ML-r²SCAN predicts that Zr12Ga2Ag5Ir5 (Immm, no. 71) has a reflectivity (450 nm) of 46.3 %.

ML-r²SCAN predicts that BiGaO3 (Cmcm, no. 63) has a c-axis electron effective mass of 0.38 m0.

ML-r²SCAN gives Fe4Si5Al (P4/mmm, no. 123) an absorptive part of the interband relative permittivity at 1.25 eV of 11.5.

ML-r²SCAN gives Y2AgIn (Fm-3m, no. 225) a reflectivity (450 nm) of 45.0 %.